Surrogate-model predictions

compound & method & remark & work of separation [J/m2] \\
\hline
antifluorite Na2O(111)/wurtzite-stannite Cu2CdSiSe4(010) & surrogate r2SCAN+rVV10 & - & 0.38 \\
orthorhombic Ag3Sn(100)/cubic ZnTe(110) & surrogate r2SCAN+rVV10 & this method failed a lab check: work of separation & 0.74 \\
I4/mmm WSi2(001) on P63/mmc ZrNi3(10-11) & surrogate r2SCAN+rVV10 & - & 5.15 \\
hexagonal PtSb(10-10)/cubic ZnAl2O4(110) & surrogate r2SCAN+rVV10 & this method failed a lab check: work of separation & 1.08 \\
tetragonal ZnF2(100)/rhombohedral KLuS2(10-11) & surrogate r2SCAN+rVV10 & - & 0.77 \\
hexagonal ScB2(0001)/cubic FeNi3(111) & surrogate r2SCAN+rVV10 & - & 5.33 \\
hexagonal PdTe(0001)/rhombohedral Ni3Se2(10-11) & surrogate r2SCAN+rVV10 & - & 1.26 \\
Nowotny–Juza LiZnN(110)/rhombohedral double perovskite Ba2BiSbO6(10-14) & surrogate r2SCAN+rVV10 & - & 1.8 \\
tetragonal Cr5B3(001)/cubic YP(100) & surrogate r2SCAN+rVV10 & - & 3.49 \\
tetragonal Ti5Si4(101)/tetragonal Mo3B2(100) & surrogate r2SCAN+rVV10 & - & 4.92 \\
tetragonal CrO2(110)/trigonal Li2CeP2(0001) & surrogate r2SCAN+rVV10 & this method failed a lab check: work of separation & 1.28 \\
K(110)/ruthenium diboride-structured OsB2(110) interface & surrogate r2SCAN+rVV10 & this method has passed no lab check, and failed one on pairs that react & 1.4 \\
orthorhombic MoGe2(100)/hexagonal CdSe(10-10) & surrogate r2SCAN+rVV10 & this method failed a lab check: work of separation & 1.27 \\
Al(001)/monazite-structured LaPO4(001) interface & surrogate r2SCAN+rVV10 & this method failed a lab check: a work of adhesion's change between two substrates & 0.68 \\
cubic ZrN(100)/tetragonal BaS3(001) & surrogate r2SCAN+rVV10 & this method failed a lab check: work of separation & 1.39 \\
I4/mcm SrS2(112) on I4/mmm Bi2O2Se(103) & surrogate r2SCAN+rVV10 & - & 0.82 \\
CuAu(101) on Pd-ended PdCoO2(0001) (delafossite structure) & surrogate r2SCAN+rVV10 & this method has passed no lab check, and failed one on pairs that react & 3.7 \\
orthorhombic LaScO3(001)/orthorhombic RuAs2(010) & surrogate r2SCAN+rVV10 & - & 0.99 \\
CuAu-type NbIr(110)/cubic ZrRh3(110) & surrogate r2SCAN+rVV10 & - & 5.15 \\
orthorhombic SrSn(010)/TiSi2(001) (Cmcm) & surrogate r2SCAN+rVV10 & - & 1.01 \\
CsCl-type HoRh(110)/cubic AgSbF6(110) & surrogate r2SCAN+rVV10 & this method failed a lab check: work of separation & 3.77 \\
hexagonal Hf5Al3N(10-10)/orthorhombic P2O5(100) & surrogate r2SCAN+rVV10 & this method failed a lab check: work of separation & 0.43 \\
cubic ZrRh3(100)/CsCl-type ErMg(111) & surrogate r2SCAN+rVV10 & - & 4.07 \\
Ta(110) on LiNbO3(11−20) (lithium niobate structure) & surrogate r2SCAN+rVV10 & this method failed a lab check: a work of adhesion's change between two substrates & 2.63 \\
rhombohedral Ni3S2(10-11)/cubic TaC(100) & surrogate r2SCAN+rVV10 & - & 1.53 \\
cubic Cu3VS4(100)/cubic Cs2PbCl6(100) & surrogate r2SCAN+rVV10 & - & 0.49 \\
cubic HoTe(100)/rhombohedral Ti2O3(0001) & surrogate r2SCAN+rVV10 & - & 1.6 \\
cubic FeRh(110)/trigonal BaMg2Sb2(0001) & surrogate r2SCAN+rVV10 & this method failed a lab check: work of separation & 1.76 \\
tetragonal Pt3Ge(112)/hexagonal ZnO(11-20) & surrogate r2SCAN+rVV10 & this method failed a lab check: work of separation & 1.63 \\
tetragonal Ca4As2O(001)/tetragonal Ba2OTe(001) & surrogate r2SCAN+rVV10 & - & 0.38 \\
tetragonal WSi2(110)/rhombohedral RbNdS2(10-11) & surrogate r2SCAN+rVV10 & this method failed a lab check: work of separation & 0.79 \\
Im-3m Fe(110) on P-3m1 Ho2O2Se(01-11) & surrogate r2SCAN+rVV10 & this method failed a lab check: work of separation & 1.8 \\